Surrogate-model predictions

ML-predicted r²SCAN+rVV10 gives cubic ThN(100) on an orthorhombic ZrGe$_{2}$(010) substrate a work of interfacial separation of 3.24 J m⁻². ML-predicted r²SCAN+rVV10 gives A15 Cr$_{3}$Si(100) on a rutile RuO$_{2}$(100) substrate a work of interfacial separation of 4.43 J m⁻². ML-predicted r²SCAN+rVV10 predicts that tetragonal Sn(110) on a hexagonal Ta$_{4}$AlC$_{3}$(0001) substrate has a work of interfacial separation of 3.06 J m⁻². ML-predicted r²SCAN+rVV10 predicts that a Hf(0001)/CaZrO$_{3}$(001) stack (remark: this method failed a lab check: a work of adhesion's change between two substrates) has a work of separation (WoS) of 2.3 J m⁻². ML-predicted r²SCAN+rVV10 predicts that antiperovskite Ti$_{3}$AlN(110) on a β-W(110) substrate has a work of interfacial separation of 5.31 J m⁻². ML-predicted r²SCAN+rVV10 gives Pm-3m VTc(110) on Fd-3m Si(100) (remark: this method failed a lab check: work of separation) a work of interfacial separation of 3.33 J m⁻². ML-predicted r²SCAN+rVV10 predicts that an AgMg(110)/LaInO$_{3}$(100) stack (remark: this method failed a lab check: a work of adhesion's change between two substrates) has a work of separation (WoS) of 1.64 J m⁻². ML-predicted r²SCAN+rVV10 gives orthorhombic Ag$_{3}$Sn(100) on a hexagonal CaIn$_{2}$P$_{2}$(0001) substrate (remark: this method failed a lab check: work of separation) a work of interfacial separation of 1.72 J m⁻².